Surrogate-model predictions

When P63/mmc AuSn(0001) on Pm-3m TmMg(110) is calculated with ML-estimated r2SCAN+rVV10, the work of separation is 2.97 J/m².